Estimates, from a fitted model

# ML-estimated melting point [K]
Ce₂TaNi₂Pt₈ = 1900
NaH₂As = 490
Sc6MnTe9Se = 1500
AgBi(GeSe₃)₂ = 910
Tb₄Mg₃Sn₃O₁₅ = 2200
ZrFe = 1800
Cs₂ReI₆ = 880
Tl₄InSe₃ = 830
caesium magnesium bromide = 810
LaMg₃BO₆ = 1900
Cr₀.₉₇Al₀.₀₃Te₁.₆ = 1200
CeZn3 = 1200
Ag₄OTe₃ (#140) = 840
EuTi₅ = 1500
Lu2Mn2Sn = 1500
YbNiC₂ = 1700